Estimated by a model fitted to DFT

{"formula": "monoclinic HfO2", "case": "Ca_Hf substitutional defect adjacent to Na on the Hf sublattice", "xc": "estimated HSE06", "remark": "shallow levels aren't counted", "transition level above valence band (0/-1) [eV]": 0.88}